Approximate values from a learned model (not first-principles results).

Calculations on RbSb(SO4)2 [C2/m] with ML-r2SCAN+U yield a F_vib(50 K) of 83.0 meV/atom.
Calculations on BaCuNiPdO2 [P3] with ML-r2SCAN yield a lightness (L*) of 63.4.